crystal  method  remark  Schottky barrier Φn [eV]
cubic NbFeSb(110) contacted by orthorhombic BaPd(010), fit 2  ML-r2SCAN+rVV10 with HSE06 band edges  this method failed a lab check  0.66
orthorhombic Cu2CdSiSe4(010) contacted by orthorhombic AuSn4(010)  ML-r2SCAN+rVV10 with HSE06 band edges  this method failed a lab check  0.44
orthorhombic InPO4(001) contacted by cubic FeRh(110)  ML-r2SCAN+rVV10 with HSE06 band edges  this method failed a lab check  2.00
P4/mmm FePt(001) on Pnma SrZrO3(010)  ML-r2SCAN+rVV10 with HSE06 band edges  this method failed a lab check  1.46
tetragonal Cu2ZnSiTe4(001) contacted by tetragonal Fe2B(211)  ML-r2SCAN+rVV10 with HSE06 band edges  this method failed a lab check  0.53
orthorhombic PbO(100) contacted by cubic TmTl(110)  ML-r2SCAN+rVV10 with HSE06 band edges  this method failed a lab check; 4f levels left out  0.27
cubic GaP(110) contacted by tetragonal In(101)  ML-r2SCAN+rVV10 with HSE06 band edges  this method failed a lab check  1.39
rhombohedral YOF(0001) contacted by tetragonal W5Si3(100)  ML-r2SCAN+rVV10 with HSE06 band edges  this method failed a lab check  2.55
Pnma ZrPtGe(100) on Fm-3m RbI(110)  ML-r2SCAN+rVV10 with HSE06 band edges  this method failed a lab check  0.74
trigonal BaMg2As2(0001) contacted by orthorhombic Ni3B(010)  ML-r2SCAN+rVV10 with HSE06 band edges  this method failed a lab check  0.49
P63/mmc C(0001) on Fm-3m LuN(100)  ML-r2SCAN+rVV10 with HSE06 band edges  this method failed a lab check  0.74
tetragonal ZnCN2(110) contacted by cubic Al(100)  ML-r2SCAN+rVV10 with HSE06 band edges  this method failed a lab check  2.28
Fm-3m Ca(111) on I-42d MgGeP2(001)  ML-r2SCAN+rVV10 with HSE06 band edges  this method failed a lab check  0.68
P42/mnm RuO2(110) on F-43m BP(110), fit 4  ML-r2SCAN+rVV10 with HSE06 band edges  this method failed a lab check  1.33
Fd-3m PrPt2(110) on Pnma YScO3(001)  ML-r2SCAN+rVV10 with HSE06 band edges  this method failed a lab check; 4f levels left out  3.11
trigonal Ag2BaS2(0001) contacted by orthorhombic W2C(101)  ML-r2SCAN+rVV10 with HSE06 band edges  this method failed a lab check  0.04